Surrogate-model predictions

4H-silicon carbide (space group #186), Al_Si–Cl_Si / estimated HSE06 (remark: shallow levels aren't counted) / (+2/+1) thermodynamic transition level above the valence band edge: 1.23 eV